Estimates for ideal, clean interfaces

{"compound": "Cu(100) deposited on K2S3(100)", "method": "estimated r2SCAN+rVV10", "remark": "this method failed a lab check: work of separation", "work of separation per unit area [J/m²]": 1.53}
{"compound": "I4/mmm Ba2PbO4(112) on P-3m1 ZrS2(0001)", "method": "estimated r2SCAN+rVV10", "work of separation per unit area [J/m²]": 0.34}
{"compound": "YMg(100) deposited on Nb3Pt(110)", "method": "estimated r2SCAN+rVV10", "work of separation per unit area [J/m²]": 3.85}
{"compound": "HgIn(01-12) deposited on Ge(100)", "method": "estimated r2SCAN+rVV10", "remark": "this method failed a lab check: work of separation", "work of separation per unit area [J/m²]": 1.36}
{"compound": "TiSi2(001) [Fddd] deposited on Mn2Au(110)", "method": "estimated r2SCAN+rVV10", "work of separation per unit area [J/m²]": 3.38}
{"compound": "CoGa(110) deposited on BaSnO3(100)", "method": "estimated r2SCAN+rVV10", "remark": "this method failed a lab check: work of separation", "work of separation per unit area [J/m²]": 1.81}
{"compound": "fcc Co(111) deposited on SrMg(100)", "method": "estimated r2SCAN+rVV10", "work of separation per unit area [J/m²]": 2.41}
{"compound": "Al3Sc(111)/BaSO4(100) (baryte structure) stack", "method": "estimated r2SCAN+rVV10", "remark": "this method failed a lab check: a work of adhesion's change between two substrates", "interface separation energy [J/m²]": 0.69}
{"compound": "Co2MnGa(100) deposited on Ac(100)", "method": "estimated r2SCAN+rVV10", "work of separation per unit area [J/m²]": 3}
{"compound": "NbAs2(20-1) deposited on TlBiS2(0001)", "method": "estimated r2SCAN+rVV10", "remark": "this method failed a lab check: work of separation", "work of separation per unit area [J/m²]": 0.54}
{"compound": "P63/mmc Ru(0001) on I4/mmm Sr3Ti2O7(001)", "method": "estimated r2SCAN+rVV10", "remark": "this method failed a lab check: work of separation", "work of separation per unit area [J/m²]": 0.99}
{"compound": "rhombohedral Ga2O3(10-11) deposited on BeO(10-10)", "method": "estimated r2SCAN+rVV10", "work of separation per unit area [J/m²]": 2.5}